Formula, Space group, Case, Functional, Remark, Result
lanthanum diselenide, Pnnm, temperature: 300, ML-r2SCAN meta-GGA, -, mean lattice thermal conductivity with one isotope of each element at 300 K by the Boltzmann equation in r2SCAN 2.07 W/(m K)
Cu2MgSiSe4, I-42m, -, ML-r2SCAN and r2SCAN+rVV10, -, electronic permittivity 7.26
Na4SnTeSe3, Aea2, -, ML-HSEsol, -, predicted band gap 2.37 eV
Cu3Au(111) on KBr(001) (rock salt structure), -, -, ML-r2SCAN+rVV10 with HSE06 band edges, -, electron barrier 2.59 eV
"SiGe (84.375% Ge)/GaAs, coherently strained to (110)-oriented In0.3125Ga0.6875P", -, -, ML-HSE06 + SOC, this method failed a lab check, electron barrier from the first layer into the second 0.12 eV
C7H11N3O3, P-1, -, ML-r2SCAN+rVV10, without LO-TO splitting, highest zone-center phonon 3311 cm⁻¹
LiScSn3, Cmcm, -, ML-r2SCAN meta-GGA, -, formation energy -0.35 eV per atom
Te4Pd4S3O, Pmmm, -, ML-r2SCAN meta-GGA, -, formation energy -0.34 eV per atom